Machine-learning estimates, not calculations

[surrogate r²SCAN+rVV10] Ta (110) [Im-3m]/RbNdO2 (0001) [R-3m] stack (remark: this method failed a lab check: work of separation): work of separation = 0.42 J/m²
[surrogate r²SCAN+rVV10] TaSb2 (20-1) [C2/m]/Ti2AlN (10-10) [P63/mmc] stack: work of separation = 1.45 J/m²
[surrogate r²SCAN+rVV10] YPt3 (100) [Pm-3m]/Fe2B (101) [I4/mcm] stack: work of separation = 4.04 J/m²
[surrogate r²SCAN+rVV10] Al (111) deposited on Mo2N (100) (anti-anatase structure) (remark: this method has passed no lab check, and failed one on pairs that react): work of separation = 2.84 J/m²
[surrogate r²SCAN+rVV10] Cu2GeTe3 (010) [Imm2]/TaN (100) [Fm-3m] stack: work of separation = 0.91 J/m²
[surrogate r²SCAN+rVV10] CoGa (110) [Pm-3m]/BaSnO3 (110) [Pm-3m] stack (remark: this method failed a lab check: work of separation): work of separation = 1.61 J/m²
[surrogate r²SCAN+rVV10] TaSi2 (0001) [P6422]/ThTe (111) [Pm-3m] stack: work of separation = 2.59 J/m²
[surrogate r²SCAN+rVV10] Nb (110) deposited on Si-terminated V3Si (111) (A15 structure) (remark: this method has passed no lab check, and failed one on pairs that react): work of separation = 4.38 J/m²
[surrogate r²SCAN+rVV10] BiGaO3 (001) [Pcca]/GaP (110) [F-43m] stack: work of separation = 1.11 J/m²
[surrogate r²SCAN+rVV10] Ag(001) on Ta2C(01−11) (anti-CdI2 structure) (remark: this method has passed no lab check, and failed one on pairs that react): work of separation = 2.58 J/m²
[surrogate r²SCAN+rVV10] CoGa (110) [Pm-3m]/NbRuSb (100) [F-43m] stack (remark: this method failed a lab check: work of separation): work of separation = 2.21 J/m²
[surrogate r²SCAN+rVV10] HoRh (100) [Pm-3m]/CoPt (101) [P4/mmm] stack: work of separation = 3.93 J/m²
[surrogate r²SCAN+rVV10] R32 Ni3Se2(10-11) on I4/mmm Rb2HgO2(001) (remark: this method failed a lab check: work of separation): work of separation = 0.32 J/m²
[surrogate r²SCAN+rVV10] Nb2Se3 (10-1) [P21/m]/V3B2 (201) [P4/mbm] stack: work of separation = 1.85 J/m²
[surrogate r²SCAN+rVV10] SnO (001) [P4/nmm]/Ba3GeO (010) [Pnma] stack: work of separation = 0.48 J/m²
[surrogate r²SCAN+rVV10] RuSb2 (010) [Pnnm]/Mg3Sb2 (01-11) [P-3m1] stack: work of separation = 0.85 J/m²
[surrogate r²SCAN+rVV10] Pt (111) [Fm-3m]/Mg (10-10) [P63/mmc] stack: work of separation = 3.67 J/m²
[surrogate r²SCAN+rVV10] CoSn (0001) [P6/mmm]/TiTe2 (0001) [P-3m1] stack: work of separation = 0.91 J/m²
[surrogate r²SCAN+rVV10] MoO2 (10-1) [P21/c]/CaCN2 (01-12) [R-3m] stack (remark: this method failed a lab check: work of separation): work of separation = 0.84 J/m²
[surrogate r²SCAN+rVV10] Ir (110) [Fm-3m]/CuCl (110) [F-43m] stack (remark: this method failed a lab check: work of separation): work of separation = 2.03 J/m²
[surrogate r²SCAN+rVV10] Pm-3m ScRh3(110) on Fm-3m Al(111): work of separation = 4.95 J/m²
[surrogate r²SCAN+rVV10] NbRh3 (100) [Pm-3m]/V8N (100) [P42/mnm] stack: work of separation = 5.59 J/m²
[surrogate r²SCAN+rVV10] Ti2GaC (0001) [P63/mmc]/TaP (103) [I41md] stack: work of separation = 4.27 J/m²
[surrogate r²SCAN+rVV10] Fm-3m NdS(100) on Fm-3m LaS(100): work of separation = 1.64 J/m²
[surrogate r²SCAN+rVV10] YRh2 (110) [Fd-3m]/Ba3SiO5 (112) [I4/mcm] stack (remark: this method failed a lab check: work of separation): work of separation = 1.53 J/m²
[surrogate r²SCAN+rVV10] CrN (100) [Fm-3m]/SrHCl (001) [P4/nmm] stack: work of separation = 0.53 J/m²
[surrogate r²SCAN+rVV10] CuAl (001) [C2/m]/FeRh (110) [Pm-3m] stack: work of separation = 3.14 J/m²
[surrogate r²SCAN+rVV10] PtSn2 (110) [Fm-3m]/GaAs (110) [F-43m] stack (remark: this method failed a lab check: work of separation): work of separation = 0.8 J/m²
[surrogate r²SCAN+rVV10] NbRu (101) [P4/mmm]/BP (100) [F-43m] stack (remark: this method failed a lab check: work of separation): work of separation = 4.23 J/m²
[surrogate r²SCAN+rVV10] SnF4 (001) [I4/mmm]/PtP2 (100) [Pa-3] stack: work of separation = 0.67 J/m²
[surrogate r²SCAN+rVV10] P6/mmm BaAg5(10-10) on Fm-3m NaH(100) (remark: this method failed a lab check: work of separation): work of separation = 0.59 J/m²
[surrogate r²SCAN+rVV10] I-4 Zr3Te(101) on Fm-3m Pt(110): work of separation = 5.06 J/m²